Approximate values: calculated results with some random noise added.

The entry for Tl dissolved in Ir at 500 K records the approximate r2SCAN GB segregation free energy as -1.08 eV.
Turning to the Ca–vacancy pair moving on the Be sublattice in wurtzite beryllium oxide (q=-2), the approximate r2SCAN upper bound on the 3D migration barrier amounts to about 1.97 eV.
The value we adopt for the approximate HSE06 binding energy for Ge_La[+] + N_O[5+] → (Ge_La-N_O)[6+] (positive means attraction) of a N–Ge defect pair (N_O–Ge_La) in hexagonal lanthanum oxide (P3̄m1) (remark: Ge_La–N_O(+6) may not be converged; the host may rearrange around N_O(+5); N_O(+5) may not be converged) is 0.9 eV.
Density functional theory with approximate r2SCAN puts the upper limit of the migration energy within the (1 0 0) plane for Be diffusing interstitially in orthorhombic disilicon dinitride oxide (q=+2) at 1.9 eV.
The approximate dielectric-dependent hybrid+SOC data give the ΔE_v (BiScO₃ relative to SrSnO₃) for the junction between BiScO₃ and SrSnO₃, strained to BiScO₃ (001) as about 1.4 eV.
For reference, the approximate HSE06+SOC dopant segregation energy referenced to the bulk for the antimony dopant replacing silicon at film site 1, next to 1 Ti and 3 Si atoms, in sample 4 of an amorphous Ti₀.₅₀Si₀.₅₀ contact to silicon is about -1.1 eV.
System: the junction between In₀.₆₈₇₅Al₀.₃₁₂₅As₀.₇₅P₀.₂₅ and In₀.₃₇₅Al₀.₃₁₂₅Ga₀.₃₁₂₅As, strained to InP (001); functional: approximate HSE06+SOC; ΔE_v (In₀.₆₈₇₅Al₀.₃₁₂₅As₀.₇₅P₀.₂₅ relative to In₀.₃₇₅Al₀.₃₁₂₅Ga₀.₃₁₂₅As): about -0.33 eV.
In approximate HSE06 (VASP, unrelaxed), the shift in the Schottky barrier for electrons associated with substitutional S on Si site 4 (4 Si neighbours) in plane 5 of the a-Ti₀.₅₀(Si,Ge)0.50/Si₀.₅Ge₀.₅ interface (wide sample 5) is -0.63 eV.
As for C on N's site next to In on Ga's site in wurtzite GaN (P63mc), the metastable transition level ε(+/0) measured down from the CBM with approximate HSE06 comes out at about 3.08 eV.
Going by approximate HSE06, the transition level ε(3+/+) measured from the VBM for a S–Li defect pair (S_O–Li_Zn) in wurtzite zinc oxide (P6₃mc) (remark: Li_Zn–S_O(+3) has rearranged away from the named sites; Li_Zn–S_O(+3) may not be converged) should be 0.60 eV.
With the approximate r2SCAN+rVV10 with HSE06 band edges functional, the ΔE_v (Mo₀.₅W₀.₅Te₂ relative to SnSe₂) for a vertical SnSe₂/Mo₀.₅W₀.₅Te₂ heterostructure of monolayers (remark: unreliable, as it has next to no gap; this method failed a lab check: barrier for holes) works out to 1.8 eV.
In the approximate HSE06+SOC description of InAs0.9375P0.0625/InAs0.8125P0.1875 on InAs0.9375P0.0625(001), the ΔE_c (InAs₀.₈₁₂₅P₀.₁₈₇₅ relative to InAs₀.₉₃₇₅P₀.₀₆₂₅) is 0.00 eV.
We consider Cl on S's site next to O on S's site in 2H-WS2 (P63/mmc), for which the approximate HSE06 binding energy for neutral defects (positive means attraction) is about 0.64 eV.
For the metastable transition level ε(-/2-) measured down from the CBM of a Ge–Ca defect pair (Ge_Al–Ca_Al) in alpha-alumina, approximate HSE06 yields about 2.3 eV.
